Surrogate-model predictions

We ran surrogate DFT-HSE06 on the complex formed by an interstitial Ni atom and vanadium substituting for Si in 4H-silicon carbide (No. 186) and found that its binding energy Eb ((vanadium_Si–Ni_i) (q = +2) from vanadium_Si (q = +1) + Ni_i (q = +1), positive means attraction) is 0.15 eV.
When In on Hf's site next to interstitial Mn in monoclinic HfO2 (P21/c) is calculated with surrogate DFT-HSE06, the binding energy Eb (n-type limit, EF = Ec, positive means attraction) is 0 eV.
We ran ML-DFT-HSE06 on the complex formed by an interstitial Ni atom and P substituting for Al in theta-aluminum oxide (No. 12) (remark: shallow levels aren't counted) and found that its trap level Et − Ev (-2/-4) is 6.53 eV.
When interstitial Sn diffusion in cuprite copper(I) oxide (q=0) is calculated with ML-predicted DFT-r2SCAN, the migration barrier is 0.56 eV.
When Ag on Zn's site next to interstitial Cu in wurtzite ZnO (P63mc) is calculated with ML-DFT-HSE06, the binding energy Eb ((Ag_Zn–Cu_i) (q = 0) from Ag_Zn (q = -1) + Cu_i (q = +1), positive means attraction) is 0.96 eV.
We ran surrogate DFT-HSE06 on the complex formed by Mo substituting for In and Cl substituting for O in cubic indium(III) oxide (remark: shallow levels aren't counted) and found that its trap level Et − Ev (+4/+3) is 1.24 eV.
We ran ML-predicted DFT-r2SCAN on interstitial As diffusion in rutile germania (q=+3) and found that its migration barrier is 1.78 eV.
When the complex formed by vanadium substituting for Ge and N substituting for Ge in zinc-blende Si0.5Ge0.5 (No. 216) (alloy with ordered site occupancy) is calculated with estimated DFT-HSE06 (remark: shallow levels aren't counted), the trap level Et − Ev (+2/+1) is 0.06 eV.